# Learned estimates of DFT results

Compound & Theory & Remark & n-SBH [eV] \\
\hline
V2Ga5 on AlSb(110) & ML-r2SCAN with HSE06 band edges & this method failed a lab check & 0.98 \\
WNi$_{4}$ contact to diamond(110) & ML-r2SCAN with HSE06 band edges & this method failed a lab check & 4.40 \\
Pt$_{2}$Si contact to In$_{2}$AsP(001) & ML-r2SCAN with HSE06 band edges & this method failed a lab check & 0.04 \\
PdZn contact to AlN(000$\bar{1}$) & ML-r2SCAN with HSE06 band edges & this method failed a lab check & 3.49 \\
YB$_{2}$ contact to InGaP$_{2}$(001) & ML-r2SCAN with HSE06 band edges & this method failed a lab check & 0.61 \\
ScIr contact to InGaP$_{2}$(001) & ML-r2SCAN with HSE06 band edges & this method failed a lab check & 0.62 \\
ZrVSi contact to CdZnTe$_{2}$(110) & ML-r2SCAN with HSE06 band edges & this method failed a lab check & 0.43 \\
WIr on ZnO(000-1) & ML-r2SCAN with HSE06 band edges & this method failed a lab check & 0.17 \\
ScIr2 on CdS(0001) & ML-r2SCAN with HSE06 band edges & this method failed a lab check & -0.37 \\
Nb$_{3}$Au$_{2}$ contact to CdZnTe$_{2}$(001) & ML-r2SCAN with HSE06 band edges & this method failed a lab check & 0.76 \\
SrSi on SiGe(001) & ML-r2SCAN with HSE06 band edges & this method failed a lab check & 0.60 \\
ZrRu contact to Si(110), with O segregated at the interface & ML-r2SCAN with HSE06 band edges & this method failed a lab check & 0.40 \\